Approximate values: calculated results with some random noise added.

The lowest energy found relative to the nearest pair (charge +3, 4.52 Å apart) that approximate r2SCAN assigns to Nb on Ti's site next to a vacancy of O in rutile TiO2 (P42/mnm) (remark: sensitive to the host's soft mode; Nb_Ti–v_O(+3) may not be converged) is -0.11 eV.
Note on an oxygen–yttrium divacancy (V_O–V_Y) in cubic yttrium oxide (No. 206): lowest energy found relative to the nearest pair (charge -1, 4.0 Å apart) with approximate r2SCAN is about 1.36 eV.
For the lowest energy found relative to the nearest pair (charge +2, 3.79 Å apart) for a F–In defect pair (F_O–In_Zn) in wurtzite zinc oxide (No. 186), the approximate r2SCAN value is -0.38 eV.
When a F–Mg defect pair (F_O–Mg_Al) in alpha-alumina (No. 167) is treated with approximate r2SCAN, the lowest energy found relative to the nearest pair (charge 0, 3.43 Å apart) is about 0.3 eV.
Going by approximate r2SCAN, the lowest energy found relative to the nearest pair (charge +2, 5.08 Å apart) for Ge on In's site next to Si on In's site in bixbyite In2O3 (Ia-3) should be 0.45 eV.
Approximate r2SCAN lowest energy found relative to the nearest pair (charge 0, 5.28 Å apart) for a Mo–vacancy defect pair (Mo_W–V_Se) in 2H-tungsten diselenide (No. 194): 0.0 eV.
For the lowest energy found relative to the nearest pair (charge -2, 4.41 Å apart) of a Be–N defect pair (Be_Ga–N_O) in monoclinic gallium oxide, approximate r2SCAN yields about -0.71 eV.
Estimated lowest energy found relative to the nearest pair (charge -1, 3.64 Å apart) for a C–Sn defect pair (C_O–Sn_Ga) in β-gallium oxide (No. 12) (approximate r2SCAN): 0.66 eV.
For an O–Sc defect pair (O_N–Sc_Ga) in wurtzite gallium nitride, the lowest energy found relative to the nearest pair (charge +1, 4.54 Å apart) expected from approximate r2SCAN is about 0.2 eV.
The approximate r2SCAN number for the lowest energy found relative to the nearest pair (charge -3, 3.3 Å apart) of a C–Mg defect pair (C_N–Mg_Si) in β-silicon nitride (remark: C_N–Mg_Si can rearrange into a lower defect) is -1.16 eV.
Estimated lowest energy found relative to the nearest pair (charge +1, 3.83 Å apart) for a C–W defect pair (C_O–W_In) in c-indium oxide (remark: a level of C_O–W_In may be missing) (approximate r2SCAN): 1.3 eV.
If approximate r2SCAN is used for an O–S defect pair (O_N–S_N) in c-boron nitride, the resulting lowest energy found relative to the nearest pair (charge +2, 3.61 Å apart) is -0.02 eV.
The approximate r2SCAN functional places the lowest energy found relative to the nearest pair (charge +2, 4.51 Å apart) for a F–F defect pair (F_O–F_O) in anatase titanium dioxide (No. 141) at about 0.04 eV.
We consider a Be–C defect pair (Be_B–C_As) in zinc-blende boron arsenide, for which the approximate r2SCAN lowest energy found relative to the nearest pair (charge -2, 3.97 Å apart) is about 0.36 eV.
Approximate r2SCAN predicts the lowest energy found relative to the nearest pair (charge 0, 4.21 Å apart) for a N–Si defect pair (N_O–Si_Al) in theta-alumina to be about 0.68 eV.
In this work, the lowest energy found relative to the nearest pair (charge +1, 4.75 Å apart) for a F–Ti defect pair (F_O–Ti_Hf) in HfO₂ (hafnium oxide) (No. 29) at the approximate r2SCAN level is 0.1 eV.
Property: lowest energy found relative to the nearest pair (charge +1, 3.65 Å apart); system: F on O's site next to In on Ga's site in beta-Ga2O3 (C2/m); approximate r2SCAN value: 0.2 eV.
The approximate r2SCAN value of the lowest energy found relative to the nearest pair (charge 0, 4.81 Å apart) for a C–W defect pair (C_O–W_Hf) in ordered Hf₀.₅Zr₀.₅O₂ (No. 7, ordered alloy) is about 2.74 eV.
